# Machine-learning estimates for possibly hypothetical materials (not calculations)

Crystal	Functional	Remark	Density ρ [g/cm3]
amorphous Ti–O–N (40.1 at.% Ti, 19.2 at.% O and 40.7 at.% N)	ML-r²SCAN+rVV10	a learned potential made the glass	4.26
amorphous Hf46Sr32Fe17Si5 oxide	ML-r²SCAN+rVV10	a learned potential made the glass	6.68
amorphous Al₁₅.₅Hf₉.₂Y₈.₈Ta₃.₃O₆₃.₂	ML-r²SCAN+rVV10	a learned potential made the glass	6.08
amorphous Ga39In37Zn24 oxide	ML-r²SCAN+rVV10	a learned potential made the glass	5.98
amorphous SbSe (atomic ratio Sb:Se = 73:27)	ML-r²SCAN+rVV10	a learned potential made the glass	5.87
amorphous Ti₂₇.₁Si₄.₅Ba₂.₇O₆₅.₈	ML-r²SCAN+rVV10	a learned potential made the glass	3.87
amorphous Ge63Se24Sn13	ML-r²SCAN+rVV10	a learned potential made the glass	5.34
amorphous Si₂₇Zn₆.₇W₁.₄O₆₄.₉	ML-r²SCAN+rVV10	a learned potential made the glass	2.80
amorphous As28Ga35Ge15Se22	ML-r²SCAN+rVV10	a learned potential made the glass	5.06
glassy B78Ni14P8	ML-r2SCAN meta-GGA	a learned potential made the glass	5.01
amorphous InLaAsSe (atomic ratio In:La:As:Se = 32:8:6:54)	ML-r²SCAN+rVV10	a learned potential made the glass	5.61
amorphous Ta₂₄Y₃.₆Al₂.₇O₆₉.₆	ML-r²SCAN+rVV10	a learned potential made the glass	7.11
amorphous Co63Cu37 oxide	ML-r²SCAN+rVV10	a learned potential made the glass	5.73
amorphous TaFeTiB (atomic ratio Ta:Fe:Ti:B = 49:27:12:12)	ML-r2SCAN meta-GGA	a learned potential made the glass	12.55
amorphous La61Sr18Ba16Ca5 oxynitride with 29% N	ML-r²SCAN+rVV10	a learned potential made the glass	5.52
amorphous Si55Al27Ta18 oxynitride with 34% N	ML-r²SCAN+rVV10	a learned potential made the glass	4.12